Estimates, from a fitted model

For each compound: ML-estimated lattice constant [nm]; ML-estimated highest Raman-active frequency [cm⁻¹]; ML-estimated Debye temperature θ_D [K]; ML-estimated polycrystalline bulk modulus [GPa]
CdLaPd (P6̄2m) 0.771 161 194 68
O₆PRbW (Fd3̄m) 1.061 1266 358 75
HoAlCu4 (F-43m) 0.677 320 330 111
CaCoEuO₄ (I4/mmm) 0.3975 649 427 144
AlLuMgO₄ (R3̄m) 0.3725 774 561 176
BiLiTe₂ (Fm3̄m) 0.5387 197 176 31.0
AlGd₄Ir (F4̄3m) 1.174 223 198 65
Co₂₁In₆Sb₂ (Fm3̄m) 0.5605 277 294 143